Machine-learning estimates, not calculations

compound  symmetry  system  functional  result
2H-tungsten(IV) sulfide  -  Li_W-Cl_S  ML-HSE06 hybrid DFT  binding energy of the complex (positive means attraction) for neutral pair from neutral constituents 2.64 eV
zincblende Si0.5Ge0.5  No. 216  Pd_Ge-Ga_Si, an ordered alloy  estimated HSE06 hybrid DFT  binding energy of the complex (positive means attraction) for Fermi energy at the valence band edge 0.63 eV
alpha-quartz SiO2  P3221  interstitial K next to interstitial Na  ML-estimated HSE06 hybrid DFT  binding energy of the complex (positive means attraction) for (K_i-Na_i)^{×} formed from K_i′ + Na_i^{•} 1.94 eV
aluminium nitride  -  Zn_Al-K_Al  estimated HSE06 hybrid DFT  binding energy of the complex (positive means attraction) for (K_Al-Zn_Al)^{••} formed from K_Al^{••} + Zn_Al^{×} 0.58 eV
sapphire (aluminium oxide)  -  Be_i-I_O  ML-estimated HSE06 hybrid DFT  binding energy of the complex (positive means attraction) for neutral pair from neutral constituents 0.92 eV
cubic diamond (carbon)  -  H_i-I_C  ML-HSE06 hybrid DFT  binding energy of the complex (positive means attraction) for Fermi energy at mid-gap 2.52 eV
anatase (titanium(IV) oxide)  -  F_i-Cl_i  ML-estimated HSE06 hybrid DFT  binding energy of the complex (positive means attraction) for (Cl_i-F_i)′′ formed from Cl_i′ + F_i′ 0.33 eV
zinc telluride  -  N_Te-Hf_Zn  ML-predicted HSE06 hybrid DFT  binding energy of the complex (positive means attraction) for Fermi energy at the conduction band edge 0.57 eV
cassiterite (tin(IV) oxide)  -  V_O-Mo_Sn  estimated HSE06 hybrid DFT  binding energy of the complex (positive means attraction) for (Mo_Sn-V_O)^{••••} formed from Mo_Sn^{••} + V_O^{••} -1.43 eV
diamond-cubic Ge  Fd-3m  P on Ge's site next to Zn on Ge's site  estimated HSE06 hybrid DFT  binding energy of the complex (positive means attraction) for (P_Ge-Zn_Ge)′ formed from P_Ge^{•} + Zn_Ge′′ 0.9 eV
gallium mononitride  -  Ni_i-Sr_Ga  ML-predicted HSE06 hybrid DFT  binding energy of the complex (positive means attraction) for (Sr_Ga-Ni_i)^{×} formed from Sr_Ga′ + Ni_i^{•} 0.84 eV
4H-carborundum  No. 186  Ni_i-H_Si  surrogate HSE06 hybrid DFT  binding energy of the complex (positive means attraction) for neutral pair from neutral constituents 3.79 eV